Machine-learning estimates.

ZnxCd1−xTe (x = 0.625)/CdxMg1−xSe (x = 0.5) on InAs(001); ML-HSE06 + SOC (remark: this method failed a lab check); conduction band discontinuity ΔEc (positive if higher in Cd0.5Mg0.5Se) -0.59 eV
Mg2Er/BeTe (110) contact; ML-r2SCAN; specific interface energy γi -0.71 J/m^2